Learned estimates of DFT results for real and hypothetical materials.

Crystal & Symmetry & System & Theory & Remark & Result \\
\hline
LuAl3Ge2PbO11 & R3m & - & ML-r2SCAN+rVV10 & - & estimated band gap 4.27 eV \\
Ba$_{2}$Pd$_{6}$AuSi & R$\bar{3}$m & - & ML-r²SCAN & - & shear modulus 25.7 GPa \\
amorphous As oxynitride with 32% N & - & - & ML-HSE & a learned potential made the glass & estimated gap with tail states 3.19 eV \\
Pm$\bar{3}$m RuAl(110) on Pnma LaScO$_{3}$(001), fit 2 & - & - & ML-r2SCAN+rVV10 with HSE06 band edges & this method failed a lab check & electron barrier 2.44 eV \\
K$_{2}$Ba$_{2}$Si$_{6}$SnO$_{19}$ & P$\bar{1}$ & - & ML-r²SCAN & - & formation energy -2.70 eV per atom \\
F-43m ZnS(110) on Fdd2 Au2O3(010) & - & - & ML-r2SCAN+rVV10 with HSE06 band edges & - & valence offset (film less substrate) 0.20 eV \\
C$_{18}$H$_{12}$N$_{2}$NiO$_{4}$ & P2$_{1}$/m & - & ML-r2SCAN+rVV10 & - & estimated band gap 1.82 eV \\
AgLaO2 & P63/mmc & - & ML-r²SCAN & without LO-TO splitting & highest zone-center phonon 611 cm⁻¹ \\
Cs$_{4}$Hf$_{3}$Nb$_{2}$ZnO$_{16}$ & C2/c & - & ML-r²SCAN & without LO-TO splitting & highest zone-center phonon 990 cm⁻¹ \\
SrCaTeS$_{5}$ & C2/c & - & ML-r²SCAN & - & electronic permittivity 7.08 \\
Fm$\bar{3}$m Cu(111) with a Pnma ZrPtGe(100) overlayer, fit 2 & - & - & ML-r2SCAN+rVV10 & this method failed a lab check & work of separation 3.21 J/m² \\
ScIr on Ga2AsP(001) & - & - & ML-r2SCAN with HSE06 band edges & this method failed a lab check & electron barrier 0.81 eV \\
Be$_{2}$GeTe$_{4}$ & I$\bar{4}$2m & temperature: 300 & ML-r2SCAN+rVV10 & - & mean lattice thermal conductivity with one isotope of each element at 300 K by the Boltzmann equation in r2SCAN 10.0 W/(m K) \\
Rb3Y2(AsO4)3 & C2 & - & ML-DD-RSH-CAM with spin-orbit coupling & - & estimated band gap 8.23 eV \\
amorphous SiO2/HfO2 with an oxide layer of 75% Tb and 25% Pm & - & - & ML-r²SCAN & a learned potential made the glass; this method failed a lab check; the HfO2 is largely crystalline & threshold shift -0.452 V \\
Zn$_{3}$P$_{2}$S$_{8}$ & C2 & - & ML-r²SCAN & - & estimated band gap 2.56 eV \\
La2Ni4InGa3 & P-4m2 & - & ML-r²SCAN & - & formation energy -0.52 eV per atom \\
Zr$_{2}$CdTe$_{2}$Se$_{3}$S & Pmn2$_{1}$ & - & ML-r2SCAN+rVV10 & - & electron effective mass 0.53 electron masses \\
monolayer MoS2 on ZrSiS & - & - & ML-r2SCAN+rVV10 with HSE06 band edges & this method failed a lab check & electron barrier 0.74 eV \\
glassy TiO$_{2}$-SiO$_{2}$-Ta$_{2}$O$_{5}$ (46 mol% SiO$_{2}$ and 7 mol% Ta$_{2}$O$_{5}$, balance TiO$_{2}$) & - & - & ML-r2SCAN with HSE06's shift & a learned potential made the glass; this method failed a lab check & estimated Tauc gap 4.47 eV \\
Im-3m Mo(110) on I-42d CuAlTe2(110) & - & - & ML-r2SCAN+rVV10 & this method failed a lab check & work of separation 2.19 J/m² \\
2L-Ga$_{2}$Si$_{4}$O$_{11}$ & - & - & ML-r2SCAN+rVV10 & this method failed a lab check & work of separation 0.270 J/m² \\
BaCdSiTe$_{4}$ & Fdd2 & - & ML-r2SCAN+rVV10 & - & formation energy -0.79 eV per atom \\
P6/mmm TiB2(0001) on Pbca HfO2(010) & - & - & ML-r2SCAN+rVV10 & this method failed a lab check & work of separation 3.36 J/m² \\